These calculated values have been blurred a little, so none is exact

SiGe, ordered as zinc blende (the real alloy is random), B at a site normally held by Si directly beside a vacancy left by a missing Ge atom; approximate HSE06 (remark: B_Si–v_Ge(0) can rearrange into a lower defect; B_Si–v_Ge(-1) can rearrange into a lower defect); transition level above valence band (0/-1): 0.66 eV
α-Al2O3 in R-3c, 1NN complex of a vacant Al site with a single Hf atom replacing Al; approximate HSE06; (+1/0) level measured from the valence band maximum: 1.01 eV